1. Ta3S4 [P63/m], (10-10) surface: ML-RPBE E$_{ads}$(H) from RPBE -1.12 eV
2. HfB$_{12}$(110)/BeSe(110) interface: ML-r²SCAN+rVV10 (remark: this method failed a lab check) interface separation energy 1.41 J/m^2
3. monoclinic S1 Sc4 Te4 [C2/m], (001) surface: ML-r²SCAN+rVV10 work function 4.44 eV
4. orthorhombic In1 Li1 Te2 [Pmc2$_1$], Li vacancy hopping, ion charge: 2, path: the easiest: ML-r²SCAN+rVV10 on a learned potential's paths migration energy barrier 0.58 eV
5. rhombohedral Mg1 N2 Zn2 [R$\bar{3}$m]: ML-r²SCAN ε$_s$ 28.0
6. Ba2Au2In3 [C2/m], (20-1) surface: an ML model of the study of adsorption in HSE06 (starting from r²SCAN+rVV10's structures) E$_{ads}$(H) from HSE06 -0.07 eV
7. monoclinic Al1 Li3 Sb2 [C2/c]: ML-r²SCAN+rVV10 m$_h$* 0.40 m_e
8. monoclinic Cs1 O4 Sr1 V1 [P2$_1$/m]: ML-r²SCAN m$_e$* 5.1 m_e